Crystal; Symmetry; Method; Predicted E_g [eV]
Ba2ZnWO6; Cc, monoclinic; ML-DFT-HSE06; 4.48